All results below come from a machine-learned surrogate that estimates what the named method would give; none is a calculation or measurement. Some random noise has been added.

As for a vacant site bordered by three B in substitutional positions in diamond cubic Si (Fd-3m) after capturing the O_i defect, the interstitial detachment energy (cost of moving the added interstitial far from the cluster, all species neutral) with ML-HSE06 hybrid DFT comes out at 2.60 eV.
In the case of a nickel–copper defect pair (Ni_i–Cu_Ge) in diamond-cubic Ge, the binding energy Eb (neutral pair from neutral constituents, positive = bound) from ML-HSE06 hybrid DFT is 1.5 eV.
In the case of the Mg<sub>Si</sub>-Sb<sub>Ge</sub> complex in zincblende Si<sub>0.5</sub>Ge<sub>0.5</sub> (F-43m, atomically ordered alloy), the E<sub>b</sub> for neutral pair from neutral constituents (energy released on pairing) from ML-HSE06 hybrid DFT is about 1.7 eV.
Using ML-HSE06 hybrid DFT, we find that the overall cluster binding energy (all species neutral, positive when more stable than the fully separated parts) for a dopant-vacancy complex of composition AsSeV in diamond-cubic Ge (Fd-3m) is about 3.79 eV.
The predicted E<sub>bind</sub> (> 0 is attractive) for neutral pair from neutral constituents for the cadmium-germanium pair (Cd<sub>Si</sub>–Ge<sub>Si</sub>) in diamond cubic Si, using ML-HSE06 hybrid DFT, is 0.0 eV.
Density functional theory with ML-HSE06 hybrid DFT puts the Eb (neutral defects, positive means attraction) for the Na-Ga pair (Na_i–Ga_Ge) in α-Ge at 1.00 eV.
ML-HSE06 hybrid DFT puts the binding energy (positive if they attract) (between neutral defects) for the Nb-S pair (Nb$_\text{i}$–S$_\text{i}$) in zinc-blende SiGe (an ordered alloy) at 1.1 eV.
System: the complex formed by an interstitial Cr atom and a substitutional Cd atom in diamond-cubic Ge (Fd3̄m); functional: ML-HSE06 hybrid DFT; pairing energy for neutral defects (positive if bound): 2.0 eV.
